FeNi6Al (space group P4/mmm, no. 123) was studied in ML-r²SCAN, where its compression modulus equals 206 GPa.
In7GaSi3 (space group Amm2, no. 38) was studied in ML-r²SCAN, where its compression modulus equals 48.8 GPa.
GaBa2In5 (space group Immm) was studied in ML-r²SCAN, where its compression modulus equals 36.1 GPa.
Within ML-r²SCAN, Sr2PdAu3 (space group Pmm2, no. 25) is found to have a compression modulus of 60 GPa.
Within ML-r²SCAN, Ti8P3N4 (space group C2/m, no. 12) is found to have a compression modulus of 200 GPa.
KLaTiO4 (space group P4/nmm) was studied in ML-r²SCAN, where its compression modulus equals 102 GPa.
UMnZn2 (space group P21/m, no. 11) was studied in ML-r²SCAN, where its compression modulus equals 80 GPa.
Nb3CN (space group Fddd) was studied in ML-GGA-PBEsol, where its compression modulus equals 271 GPa.